| Formula | Space group | Case | Functional | Remark | Defect formation energy at mid-gap under the most favorable growth conditions [eV] |
|---|---|---|---|---|---|
| SbAlSe$_2$ | P2$_1$/c | H interstitial | an ML model of the study of a defect (r²SCAN+rVV10, against HSE06's band edges) | further charges may be stable | 1.21 |